Neural-network predictions (not calculations):

Calculations on Sc4Zn4CoCuNi3 (P4/mmm, no. 123) with ML-r²SCAN yield an ωp,min of 2.99 eV. Calculations on Sr2Pd4AgMg3 (P-4m2, no. 115) with ML-r²SCAN yield an imaginary part of the interband dielectric function at 3 eV of 7.03. Calculations on the junction between Zn0.8125Cd0.1875Se and Al0.375Ga0.625As grown on Ge(001) with ML-HSE06 + spin-orbit coupling yield a predicted bandgap of the second layer of 1.76 eV. With ML-r²SCAN, we obtain for La3Au4In2 (C2/m) an optical reflectivity R at 450 nm of 46.5 %. Calculations on Na2PbNpS4 (P2/m, no. 10) with ML-r2SCAN+rVV10 shifted to the HSE06 gap yield a double refraction at long wavelengths of 0.28. With ML-r²SCAN, we obtain for Sc5AlGaPd6Au4 (C2/m) an optical reflectivity R at 550 nm of 44.4 %. Calculations on BeMnSnS4 (Imma, no. 74) with ML-r²SCAN yield a maximum Drude plasma frequency of 1.04 eV. Calculations on Mg2GaSbO6 (R3, no. 146) with ML-r²SCAN yield a maximum k_t² of 0.94 %. With ML-r2SCAN+rVV10, we obtain for Rb2Se2 (P-62m, no. 189) a largest phonon band gap of 106 1/cm. With ML-r2SCAN shifted to the HSE06 gap + spin-orbit coupling, we obtain for MgSb2S4 (R-3m, no. 166) a birefringence at 589 nm of 0.52. With ML-r²SCAN, we obtain for Sr2Cd2O2TeSe (P3m1, no. 156) an optical reflectivity at photon energies below Eg of 0.153. With ML-r2SCAN with HSE06 band edges, we obtain for O_i in lead(II) selenite (Pnma, no. 62) (growth conditions giving the lowest defect formation energy) (remark: further charges may be stable) a defect formation energy of the +2 charge state for EF at the valence band edge of 0.95 eV. Calculations on a (021) slab of WNiSr2 (Cmcm, no. 63) with ML-r²SCAN yield a direction-averaged surface stress (tensile positive) of 0.62 N/m. With ML-r²SCAN, we obtain for BaCaMg (P4/nmm) an imaginary part of the interband dielectric function at 0.75 eV of 41.3. Calculations on Cs2LiLaI6 (Fm-3m) with ML-r2SCAN+rVV10 yield a predicted direct band gap with SOC of 3.17 eV. Calculations on Tl2MgPtO6 (C2/m, no. 12) with ML-HSE06 yield a predicted smallest valence-to-conduction band separation at the same k-point of 1.85 eV.